Predictions of a model fitted to DFT for possibly hypothetical materials:

formula	theory	interfacial energy per unit area (γ_int) [J/m²]
AlGaN2(000-1) contacted by LaC2	ML-DFT (r2SCAN)	0.69
CdZnTe2(001) contacted by TiAl3	ML-DFT (r2SCAN)	0.97
6H-SiC(000-1) contacted by AuPb2	ML-DFT (r2SCAN)	1.75
AlGaN2(10-10) contacted by Pd	ML-DFT (r2SCAN)	1.35
ZnS(001) contacted by ZrCr2	ML-DFT (r2SCAN)	-0.23
AlGaN2(10-10) contacted by ReB2	ML-DFT (r2SCAN)	3.19
GaAs(110) contacted by Zr2Pd	ML-DFT (r2SCAN)	-0.25
O-terminated diamond(001) contacted by Mo3Ge	ML-DFT (r2SCAN)	-1.48
HfB2 on AlN(0001)	ML-DFT (r2SCAN)	2.32
LaPt2 on c-BN(110)	ML-DFT (r2SCAN)	3.32
GaAs(001) contacted by Cr3Si	ML-DFT (r2SCAN)	2.12
Si(111) contacted by ScNi2Ga, with S segregation	ML-DFT (r2SCAN)	-0.54
Er3Si5 on GaN(10-10)	ML-DFT (r2SCAN)	0.12
GaN(10-10) contacted by NbPtSi	ML-DFT (r2SCAN)	1.79
GaP(110) contacted by TaPd3	ML-DFT (r2SCAN)	0.74
AlP(110) contacted by Sc	ML-DFT (r2SCAN)	-1.84
InAs(110) contacted by HfNi2Si2	ML-DFT (r2SCAN)	1.12
F-terminated diamond(001) contacted by NbPt2	ML-DFT (r2SCAN)	-1.56
InGaP2(001) contacted by ZrRh3	ML-DFT (r2SCAN)	-0.42
CdZnTe2(110) contacted by Nb	ML-DFT (r2SCAN)	0.70
RuO2 on Si(111), with segregated Hf	ML-DFT (r2SCAN)	-4.52
GaAs(001) contacted by Pd3B	ML-DFT (r2SCAN)	0.50
H-terminated diamond(110) contacted by ScPt	ML-DFT (r2SCAN)	0.38
O-terminated diamond(111) contacted by YB2	ML-DFT (r2SCAN)	-6.40
β-Ga2O3(100) contacted by Gd3Si5	ML-DFT (r2SCAN)	-2.90
3C-SiC(001) contacted by YZn	ML-DFT (r2SCAN)	1.42
InAs(110) contacted by IrSi	ML-DFT (r2SCAN)	1.25
InP(001) contacted by Nb6C5	ML-DFT (r2SCAN)	0.82
SiGe(001) contacted by CoSi	ML-DFT (r2SCAN)	1.68
CoSi2 on CdZnTe2(001)	ML-DFT (r2SCAN)	1.55
ZnSe(001) contacted by Ta5B6	ML-DFT (r2SCAN)	1.71
diamond(110) contacted by PtBi2	ML-DFT (r2SCAN)	4.62